compound  space group  theory  mean linear thermal expansion at 300 K by r2SCAN [10⁻⁶/K]
orthorhombic Ca5Ga6O14  Cmc21, no. 36  ML-r2SCAN, quasi-harmonic to first order  7
orthorhombic Ca5Al2Sb6  Pbam, no. 55  ML-r2SCAN+rVV10, quasi-harmonic to first order  13